Rough figures, taken from calculations and perturbed at random.

The short answer is that the approximate HSE06 interfacial segregation energy (Ge bulk reference) for Se in place of Ge or Si at the interface of Ge on Si(111) (1.95×10¹⁴ per cm²) is about -0.17 eV.
For the complex formed by an interstitial hydrogen atom and a silicon monovacancy in 4H-silicon carbide (remark: v_Si–H_i(+1) can rearrange into a lower defect; v_Si–H_i can rearrange into a lower defect; at or just beyond a band edge in HSE06), the donor level (0/+1) above E_v at the approximate r2SCAN level of theory is -0.26 eV.
The approximate HSE06 prediction for the pair binding energy for Fermi level in the middle of the gap (isolated defects minus complex) of the complex formed by an interstitial hydrogen atom and a fluorine monovacancy in fluorite calcium fluoride is about -0.15 eV.
Note that the approximate HSE06 pair binding energy for neutral pair from neutral constituents (isolated defects minus complex) for Sn on In's site next to Sn on In's site in CuAu-I ordered InGaAs2 (P-4m2, an ordered alloy) (remark: Sn_In–Sn_In(+2) can rearrange into a lower defect) is 0.5 eV.
This section concerns the complex formed by a substitutional oxygen impurity at the sulfur site and a substitutional nitrogen impurity at the sulfur site in 2H-molybdenum disulphide (remark: N_S–O_S(0) has its parts in two layers), whose acceptor level (-1/0) above E_v in approximate HSE06 is -0.30 eV.
Note that the approximate HSE06 highest solute-jump saddle-point energy E_sp for migration of the Si(Al)–V(Al) pair in wurtzite aluminum nitride (q = -2) is about 3.4 eV.
For the complex formed by a substitutional titanium impurity at the hafnium site and a substitutional nitrogen impurity at the oxygen site in ferroelectric orthorhombic hafnia, the metastable transition level (+3/+4) above E_v expected from approximate HSE06 is about 0.64 eV.
Method: approximate HSE06; property: pair binding energy for (As(Si)–Se(Si))[0] formed from As(Si)[+1] + Se(Si)[0] + e⁻ (isolated defects minus complex); structure: the complex formed by substitutional selenium and substitutional arsenic in silicon-I; value: 0.93 eV.
Within approximate HSE06, the metastable double donor level (+1/+2) above E_v for the complex formed by a substitutional tantalum impurity at the hafnium site and a substitutional nitrogen impurity at the oxygen site in monoclinic hafnia comes to 1.69 eV.
[approximate r2SCAN] The pair binding energy for (Mn(Ga)–Sc(Ga))[0] formed from Mn(Ga)[0] + Sc(Ga)[0] (isolated defects minus complex) for Mn on Ga's site next to Sc on Ga's site in wurtzite GaN (P63mc) is about 0.66 eV.
When the complex formed by a selenium monovacancy and a substitutional lithium impurity at the zinc site in cubic zinc(II) selenide is treated with approximate r2SCAN, the metastable acceptor level (-1/0) above E_v is about 0.8 eV.
For Mg on Al's site next to a vacancy of O in α-Al2O3 (R-3c), the approximate PBE0 donor level (0/+1) above E_v is 4.8 eV.
This section concerns In0.125Ga0.875As0.1875P0.8125/Al0.8125Ga0.1875P (substrate: Al0.8125Ga0.1875P(001)), whose barrier height for holes going from In0.125Ga0.875As0.1875P0.8125 to Al0.8125Ga0.1875P in approximate HSE06 + spin-orbit coupling is about 0.9 eV.
Entry for the complex formed by a zirconium monovacancy and a substitutional phosphorus impurity at the silicon site in zircon (ZrSiO4) (remark: P_Si–v_Zr can rearrange into a lower defect): approximate r2SCAN metastable acceptor level (-1/0) above E_v = about 0.61 eV.
For the migration barrier along [0 0 1] for diffusion of interstitial bromine in zircon-type hafnium orthosilicate (q = +1), the approximate HSE06 value is about 0.21 eV.
Going by approximate r²SCAN+rVV10 with HSE06 band edges, the barrier height for holes going from ZrO2 to SiO2 for t-ZrO2(001)/SiO2(001) [P41212] should be 1.0 eV.
